Crystal; Symmetry; Method; Permittivity at 633 nm (ε2)
In₂AuSc₃; Cmmm; ML-r²SCAN; 17.4
Zn₅Zr₂Si; Pbam; ML-r²SCAN; 17.8
MnZrTe₄; P6/mmm; ML-r²SCAN; 10.0
SmYGe; P6₃/mmc; ML-r²SCAN; 17.1
Mn2Pd8Pt; C2/m; ML-r²SCAN; 22.9
Hf2Sn5Si; I4/mmm; ML-r²SCAN; 29.6
Nb5Fe4Pt18Rh6Au3; P4/mmm; ML-r²SCAN; 36.8
Nb₆YSb₆; Immm; ML-r²SCAN; 18.9
Zn₈Ni₃Mg; P3m1; ML-r²SCAN; 18.7
InAu₂Ca₂; Immm; ML-r²SCAN; 10.3
PdCuTe; F-43m; ML-r²SCAN; 4.9
YRhB4; Pbam; ML-r²SCAN; 13.5
CaNbB4; P6/mmm; ML-r²SCAN; 15.3
LaNi4In6; C2221; ML-r²SCAN; 22.5
CaGe2; P63mc; ML-r²SCAN; 11.6
ZnWNb₂; P4/mmm; ML-r²SCAN; 32.0